This document contains no calculations or measurements, only machine-learned estimates of what each named method would give. Some random noise has been added.

For a defect pair in bulk 2H-MoS2 with a single Br atom replacing S next to one Fe atom in place of a host Mo atom, we find the surrogate HSE06 complex binding energy (sum of the two neutral formation energies minus that of the neutral pair) to be 1.8 eV.
For reference, the surrogate r2SCAN interfacial dopant segregation energy for a single Al atom replacing Si at the plane of contact between Hf (hcp) and Si(001) (remark: an idealized interface) is -1.3 eV.
Using surrogate HSE06, we find that the cumulative binding energy for the vacancy-dopant cluster BeC3V in silicon (remark: all defects neutral) is about 2.9 eV.
Here the interface segregation energy for substitutional Al at the interface of Si(001) with an overlayer of amorphous Al0.6Nd0.4O1.5 (remark: an idealized interface; a learned potential made the glass) is given by surrogate r2SCAN as -1.13 eV.
The surrogate HSE06 prediction for the complex binding energy (sum of the two neutral formation energies minus that of the neutral pair) of one Ru atom in an interstitial position and an interstitial Ru atom in adjacent positions in the Ge lattice is 1.08 eV.
For the Ge_Si substitutional defect at the interface of Cu2As on Si(001) (remark: an idealized interface), the segregation energy (negative when the best interface site is more stable than a site inside the semiconductor) at the surrogate r2SCAN level of theory is 0.3 eV.
Next is germanium containing an extra Ru atom between lattice sites attached to the C3V cluster, where surrogate HSE06 puts the interstitial binding energy (relative to the existing neutral cluster and a distant neutral interstitial, positive if bound) at 3.6 eV.
Using surrogate HSE06, we find that the trap binding energy (last interstitial only, all species neutral, positive if trapped) for a vacancy decorated with three Bi on adjacent substitutional sites in silicon with interstitial W attached is 1.3 eV.
For the pair binding energy (energy of the isolated neutral defects minus that of the neutral pair) for a complex of Cr occupying one Ge site and the Y_Ge substitutional defect at nearest-neighbour separation in SiGe, ordered as zinc blende (the real alloy is random), the surrogate HSE06 value is 1.3 eV.
In surrogate HSE06, the binding energy associated with one S atom in place of a host P atom as a nearest neighbour of a single Cu atom replacing Ga in zinc-blende GaP (remark: all defects neutral) is 2.12 eV.
The surrogate r2SCAN value of the segregation energy (final minus initial energy as the dopant leaves the semiconductor interior for the best interface site) for C occupying one Si site located at the Si(001)/Pd2As (relaxed from COD 9012381) boundary (remark: an idealized interface) is -0.6 eV.
As for the CuZn(110)/fluorite-type CoSi2(111) stack with 2.0 atoms/nm² of O between the layers (remark: this method has passed no lab check, and failed one on pairs that react), the interfacial work of separation (both surfaces relaxed, impurity retained by the one that binds it more strongly) with surrogate r2SCAN+rVV10 comes out at 2.5 J/m2.
